Please note that all values here are machine-learned estimates of the indicated method's results, not actual calculations or measurements. Some random noise has been added.

Note that the ML-r2SCAN+rVV10 relaxed separation work for an overlayer of Ag(001) on rock salt-type SrO(001) with Mn at an areal density of 9.1 nm^-2 at the buried interface (remark: this method failed a lab check: a work of adhesion's change between two substrates) is 2.0 J/m².
The ML-HSE06 result for the pair dissociation energy (energy needed to split the neutral pair into isolated neutral defects) of the Au interstitial captured by a vacant Zn site in InGaZnO4 (P2/m) is about 4.0 eV.
For a single Mo interstitial at the interface between Ni3Si (Cu3Au type) and Ge(110) (remark: an idealized interface), ML-r2SCAN gives the interfacial segregation energy as about -2.96 eV.
ML-r2SCAN+rVV10 | a film of Cd(0001) on TiO2-ended cubic perovskite-type BaTiO3(001) with B at 0.83 monolayer coverage at the interface (remark: this method failed a lab check: a work of adhesion's change between two substrates) | relaxed separation work | 1.49 J/m²
Property: binding energy (cost of moving the two defects far apart, all species neutral); system: SiGe (F-43m) containing H substituting for Si and an interstitial Mn atom as nearest neighbours; ML-HSE06 value: 2.22 eV.
